None of the values below was calculated or measured; each is a machine-learned estimate of what the named method would yield. Some random noise has been added.

Within the ML-estimated r²SCAN approximation, the interfacial segregation energy (energy at the preferred interface site, taking the semiconductor interior as zero) for substitutional tellurium on the Si site at an interface site in the HfN (rock salt)/SiGe(110) stack (remark: an idealized interface) takes the value -3.0 eV.
[ML-estimated r²SCAN] The separation energy per unit area (after relaxation, impurity kept on the side that minimizes the energy) for In(101) on Al-terminated LiAlO2(101) with hydrogen at a dose of 1.2e15 cm^-2 trapped beneath the film (remark: not checked against measurements) is 0.1 J/m2.
Applied to the H_i defect at the junction of SixGe1−xO2 (x = 0.9) and Si(001) (remark: an idealized interface; a learned potential made the glass), ML-estimated r²SCAN gives the solute segregation energy (energy with the dopant at its preferred interface site less that with it in the semiconductor) as -2.1 eV.
ML-estimated HSE puts the association energy (neutral pair from neutral constituents, > 0 is attractive) for the complex formed by Cd substituting for Ge and N in an interstitial position in zinc-blende Si0.5Ge0.5 (compositionally ordered alloy) at about 1.6 eV.
This section concerns a defect pair of a Co substitutional on Ge and a Cd substitutional on Si in zinc-blende SiGe (ordered alloy), whose binding energy Eb (neutral defects, positive means attraction) in ML-estimated HSE is about 0.0 eV.
The predicted film-substrate work of separation (including relaxation, with the impurity remaining on the surface where it is more stable) for the In(101)/RuSi(110) interface after the addition of an amount of manganese equivalent to 0.45 ML (remark: this method has passed no lab check, and failed one on pairs that react), using ML-estimated r²SCAN+rVV10, is 2.5 J/m2.
In this work, the work of separation for Pd(111) in contact with α-cristobalite-type SiO2(101) across an interface containing chlorine at 4.9 atoms per nm² (remark: this method failed a lab check: a work of adhesion's change between two substrates) at the ML-estimated r²SCAN+rVV10 level is 0.34 J/m2.
What does ML-estimated HSE give for the binding energy E$_b$ (neutral pair from neutral constituents, energy cost of separating the pair) of interstitial F next to interstitial Sc in alpha-SnO (P4/nmm)? 1.4 eV.
ML-estimated HSE puts the pairing energy (energy cost of separating the pair) for neutral pair from neutral constituents for interstitial W next to interstitial W in diamond-cubic Ge (Fd-3m) at about 1.9 eV.
Using ML-estimated HSE, we find that the pair binding energy for neutral pair from neutral constituents (positive if bound) for a defect pair of a selenium-on-oxygen substitution and hydrogen in an interstitial position in hexagonal lanthanum sesquioxide is about 0.3 eV.
Within the ML-estimated HSE approximation, the complex binding energy for neutral defects (energy released on pairing) for the Pt interstitial complexed with a Sb-for-O substitution (Pt$_\text{i}$–Sb$_\text{O}$) in alpha-Al$_{2}$O$_{3}$ takes the value about 6.5 eV.
The short answer is that the ML-estimated HSE E_bind for neutral pair from neutral constituents (> 0 is attractive) for B incorporated on the Mo sublattice paired with Cu incorporated on the Mo sublattice in 2H-MoS2 is 1.6 eV.
Note on the Al(111)/SrF2(110) boundary decorated with 1/4 ML of silicon (remark: not checked against measurements): work of separation after relaxation with ML-estimated r²SCAN is 0.42 J/m2.
According to ML-estimated HSE, the pairing energy (neutral pair from neutral constituents, isolated defects minus complex) for a Sr_Ge-S_i pair in zinc-blende Si0.5Ge0.5 (alloy in an ordered configuration) equals 2.2 eV.
For the total binding energy (energy released on assembling the neutral cluster from isolated neutral defects) of the vacancy-dopant cluster Ga2Sb2V in germanium, ML-estimated HSE yields about 4.3 eV.
For reference, the ML-estimated HSE binding energy Eb for neutral defects (energy released on pairing) for N on Ge's site next to Ru on Ge's site in zinc-blende SiGe (F-43m, an ordered alloy) is about 1.85 eV.
